Predictions of a model fitted to DFT for possibly hypothetical materials (not simulated directly)

With ML-HSE06 + spin-orbit coupling, we obtain for the interface of GaAs0.1875P0.3125Sb0.5 with Al0.4375Ga0.5625As0.5P0.5 on InP(001) (remark: this method failed a lab check) a hole barrier from the first layer into the second of 0.5 eV.

With ML-HSE06 + spin-orbit coupling, we obtain for the interface of In0.25Ga0.75Sb with InP on GaSb(001) (remark: this method failed a lab check) a hole barrier from the first layer into the second of 0.9 eV.

With ML-HSE06 + spin-orbit coupling, we obtain for the interface of Ge with Cd0.0625Mg0.9375S0.6875Se0.3125 on Si0.5Ge0.5(110) (remark: this method failed a lab check) a hole barrier from the first layer into the second of 2.5 eV.

Calculations on the interface of In0.125Ga0.875As with Al0.375Ga0.625As on Ge(001) with ML-HSE06 + spin-orbit coupling (remark: this method failed a lab check) yield a hole barrier from the first layer into the second of 0.2 eV.

Calculations on the interface of InP with InSb on GaAs0.5625Sb0.4375(001) with ML-HSE06 + spin-orbit coupling (remark: this method failed a lab check) yield a hole barrier from the first layer into the second of -1.6 eV.

Calculations on the interface of Al0.9375Ga0.0625As0.6875P0.3125 with In0.0625Al0.9375As0.1875P0.8125 on AlAs0.125P0.875(001) with ML-HSE06 + spin-orbit coupling (remark: this method failed a lab check) yield a hole barrier from the first layer into the second of 0.3 eV.

With ML-HSE06 + spin-orbit coupling, we obtain for the interface of AlSb with InP on InAs(001) (remark: this method failed a lab check) a hole barrier from the first layer into the second of 0.5 eV.

With ML-HSE06 + spin-orbit coupling, we obtain for the interface of AlSb with In0.1875Ga0.8125As0.75Sb0.25 on Si0.1875Ge0.8125(001) (remark: this method failed a lab check) a hole barrier from the first layer into the second of 0.2 eV.